Properties predicted by machine learning for possibly hypothetical materials (not first-principles results):

[ML-DFT (r2SCAN)] Rb2AgIn7 (P-4m2, tetragonal): B0 = 32 GPa
[ML-r2SCAN+rVV10 with HSE06 band edges] Bi2GeO5(110)/ZnSe(110): valence band offset ΔEv (positive if lower in ZnSe) = -1.7 eV
[ML-DFT (r2SCAN)] KSr2Ge3O8(OH) (P-1), (010) surface: ionisation energy = 5.7 eV
[ML-DFT (r2SCAN)] NaCd2AlF8 (Cmmm): hole effective mass = 4 m_0
[ML-r2SCAN+rVV10] Nb(110) coating on Pd2Si(0001) (remark: this method failed a lab check): reversible work per unit area to separate the interface into two free surfaces = 3.7 J/m²
[ML-r2SCAN+rVV10 with HSE06 band edges] RbNdO2(10-14)/CuGaS2(110) (remark: 4f levels left out): valence band offset ΔEv (positive if lower in CuGaS2) = -0.8 eV
[ML-DFT (r2SCAN)] BaNiGa2 (Cm): plasma frequency = 3.6 eV
[ML-DFT (r2SCAN)] Ag2BaSiS4(111) surface (Pc, monoclinic): ionisation energy = 5.0 eV
[ML-DFT (r2SCAN)] RbAu3Sn3(121) surface (Pmmn, orthorhombic): DFT-r2SCAN COOH adsorption energy = -0.8 eV
[ML-DFT (r2SCAN)] RhIrGa5(101) surface (P4/mmm, tetragonal): γ_surf = 1.1 J/m²
[ML-r2SCAN+rVV10] RbThSe2I (P1): ΔHf = -1.8 eV per atom
[ML-r2SCAN+rVV10] AlB2-type YSi2(10-10) on BaSnO3(100) (remark: this method failed a lab check): work per unit area to separate the interface into two free surfaces = 1.9 J/m²